Crystal & Symmetry & Method & Basal-plane hole effective mass [m_e] \\
\hline
rhombohedral BiTlNa$_2$F$_6$ & R3 & ML-r2SCAN & 5 \\
rhombohedral TlAuSe$_2$O$_8$ & R$\bar{3}$ & ML-r2SCAN+U & 4 \\
tetragonal Sn$_2$ZnBe$_2$O$_7$ & P$\bar{4}$2$_1$m & ML-r2SCAN & 2.9 \\
hexagonal NaBH$_4$ & P6$_3$mc & ML-r2SCAN & 4 \\
tetragonal Bi$_2$MgO$_4$ & P4$_1$22 & ML-r2SCAN & 2.5 \\
GaHgF4 & I-42m & ML-r2SCAN & 2.5 \\
rhombohedral RbInCr$_2$Se$_8$ & R$\bar{3}$ & ML-r2SCAN & 1.3 \\
trigonal Mg$_5$SrSb$_4$ & P$\bar{3}$m1 & ML-r2SCAN+rVV10 & 0.9 \\